Output of a DFT surrogate for materials that may not exist.

Calculations on BaLaHf₂Pd₇Au (P4/mmm) with ML-r2SCAN yield an E of 93 GPa. With ML-r2SCAN, we obtain for LiZnGaP₂ (Fdd2) an E of 115 GPa.